Estimates, from a fitted model

Columns: ML-estimated band gap [electron volts]; ML-estimated Debye temperature [kelvin]
Cu2Ga0.19Ge0.81Se3: 1.14 246
Ag3NbO3.63Se0.37: 2.05 213
Dy(SbS2)2: 1.32 232
Al2Si0.66C0.34O5: 8.45 799
GdB(SbSe4)2: 1.29 170
Ca2PbS0.08O3.92: 2.95 379
GePbSe2: 0.79 165
Fe0.33V0.74Ga0.26Se2: 0.29 264
Na2CuSiO4 (No. 148): 3.11 459
Na2Yb2Nd2Ge2O11: 3.75 409
Ta0.5Nb0.5Cl4: 1.70 174
Y0.2Al0.8N: 4.48 695
PrNbS4: 1.53 292
Ni2Ti2.92Ir0.08O8: 2.38 582
Ho0.6Gd0.4NiSb: 0.14 310
PBrO: 4.01 170